A fitted model's guesses for real and hypothetical materials (not simulated directly)

Ac5YTePt4O16 (space group Pmm2) was studied in ML-r2SCAN shifted to the HSE06 gap, where its RI (long-wavelength limit) equals 2.39. Within ML-r2SCAN+U shifted to the HSE06 gap, Na2TlFeO4 (space group I-42m) is found to have a RI (long-wavelength limit) of 1.98. triclinic NiMn₃Sb₂(AsO₄)₆ (space group P1, #1) was studied in ML-r2SCAN+U shifted to the HSE06 gap, where its RI (long-wavelength limit) equals 1.94. Within ML-r2SCAN+U+rVV10 shifted to the HSE06 gap, rhombohedral Rb₂CaMnBr₆ (space group R3̄, #148) is found to have a RI (long-wavelength limit) of 1.75.